Properties predicted by machine learning for possibly hypothetical materials:

[an ML model of the study of a defect (r2SCAN, against HSE06's band edges)] Ge2SiO6 [P42/mnm], interstitial H atom (remark: further charges may be stable): E_form (mid-gap Fermi level, growth conditions favoring the defect) = 1.0 eV
[ML-r2SCAN+rVV10] 31.9In2O3·40SnO2·16.3Ga2O3·11.9SiO2 glass (remark: a learned potential made the glass): energy of formation from the elements = -1.9 eV per atom
[ML-r2SCAN+D4] WOSe(0001) surface [P-3m1]: E_surf = 0.1 J/m2
[ML-r2SCAN+rVV10 with HSE06 band edges] Gd2Ti2O7(110)/KYS2(10-14) heterojunction (remark: 4f levels left out): valence band offset ΔEv (positive if lower in the substrate) = -2.0 eV
[ML-r2SCAN+rVV10] ScAcS3 [Pnma]: G-modulus = 40 GPa
[ML-r2SCAN with HSE06 band edges] Sr3P14 [P21/c], Te incorporated on the P sublattice, in the growth environment that most promotes this defect (remark: further charges may be stable): formation energy (EF = Eg/2) = 1.7 eV
[ML-r2SCAN] a-SiO2 covered by largely disordered BeTi (remark: a learned potential made the glass; this method failed a lab check): effective work function = 3.7 eV
[ML-HSE06+SOC] Ga0.6875In0.3125As/InAs heterojunction on AlSb(001) (remark: this method failed a lab check): conduction band offset ΔEc (positive if lower in the first layer) = 0.0 eV
[ML-r2SCAN] Sc3K3SiS8 [R-3m]: effective mass (holes) = 0.8 m0
[an ML model of a dielectric-dependent hybrid+SOC] β-Al0.25Ga1.75O3/β-Al0.25Ga1.75O3 on β-Al0.75Sc1.25O3(010) (remark: this method failed a lab check): valence band offset ΔEv (positive if lower in the second layer) = 0.0 eV
[ML-r2SCAN] Ru3La7CaSr [Immm]: unscreened plasma frequency = 2.0 eV
[ML-r2SCAN] Ca2CdSe3(010) surface [Cc]: ionisation energy = 5.7 eV
[ML-HSE06] Ag2H2As2O7 [Fddd]: estimated energy band gap = 2.6 eV
[ML-r2SCAN+rVV10 with HSE06 band edges] Sb2Te3(0001)/Cu2GeS3(010) heterojunction: valence band offset ΔEv (positive if lower in the substrate) = 0.4 eV
[an ML model of a learned potential] (Al2O3)0.65(Y2O3)0.25(Sc2O3)0.1 glass: density = 3.7 g/cc
[ML-HSE06] BeH2SeBr2 [Cmc21]: estimated energy band gap = 4.9 eV
[ML-r2SCAN+rVV10 with HSE06 band edges] Bi2Se3O10(11-1) covered by MoB(001) (remark: this method failed a lab check): electron injection barrier = 1.5 eV
[ML-r2SCAN] Mn [I-43m], copper dissolved at low concentration: heat of solution ΔH_sol from the pure element = -0.1 eV
[ML-HSE06 with spin-orbit coupling where it matters, over all directions] Al2Mg3O6 [R-3], carriers: electrons: electron effective mass = 0.4 m0
[ML-r2SCAN with hybrid band edges] a-BBaO4 in contact with 4H-SiC (remark: a learned potential made the glass; this method failed a lab check): electron tunneling barrier = 1.1 eV
[ML-r2SCAN with HSE06 band edges] Ga3AlCa6Sr2O14 [P21/c], O self-interstitial (remark: further charges may be stable): transition level ε(0/+1) measured from the VBM = 0.8 eV
[ML-r2SCAN+rVV10] CsSbS2 [P21/c]: electron effective mass = 0.8 m0
[ML-r2SCAN with HSE06 band edges] CaY2Si3O10 [P-1], Ca on Y's site, in the growth that favours it most (remark: further charges may be stable): formation energy (EF = Eg/2) = -0.3 eV
[ML-r2SCAN+rVV10] 46Ta2O5·44B2O3·10K2O glass (remark: a learned potential made the glass): energy of formation from the elements = -2.8 eV per atom
[ML-r2SCAN with HSE06 band edges] Ta2Mg4O9 [P-3c1], Ta self-interstitial (remark: further charges may be stable): transition level ε(-1/0) measured from the VBM = 5.0 eV
[ML-r2SCAN] A15 W, silver dissolved at low concentration: heat of solution ΔH_sol from the pure element = 2.4 eV
[an ML model of a dielectric-dependent hybrid+SOC] PbHf0.25Sn0.75O3/SrZr0.5Sn0.5O3 on K0.5Na0.5TaO3(001) (remark: this method failed a lab check): valence band offset ΔEv (positive if lower in the second layer) = 1.2 eV
[ML-r2SCAN] MgP2O4(110) surface [P42/mbc]: ionisation energy = 6.3 eV
[ML-r2SCAN+rVV10] 73.8HfO2·23.6MgO·2.6Al2O3 glass (remark: a learned potential made the glass): Young's modulus E = 148 GPa
[ML-r2SCAN with hybrid band edges] amorphous Al0.8Zr0.2O1.6 on Ga2AsP (remark: a learned potential made the glass; this method failed a lab check): electron tunneling barrier = 1.9 eV
[ML-r2SCAN+rVV10] Si0.49Al0.32Ca0.19O1.241N0.272 glass (remark: a learned potential made the glass): Young's modulus E = 105 GPa
[ML-r2SCAN] a-HfO2 covered by CoIn (remark: a learned potential made the glass): ideal work of separation with unrelaxed surfaces = 0.5 J/m2